Ag(001)/C40-type TaSi2(0001) stack by ML-r2SCAN+rVV10 (remark: this method failed a lab check) → contact angle 37 degrees
hexagonal SmNbB4 (space group P6/mmm) by ML-DFT (r2SCAN) → mean phonon frequency 463 cm-1
monoclinic Na3Y3Mg3Mn3VO16 (space group P21/m) by ML-r2SCAN+U → hole density of states mass 4.0 m_e
hexagonal CsMo3Te3 (space group P63/m) by ML-DFT (r2SCAN) → states at the Fermi level 0.075 per eV per atom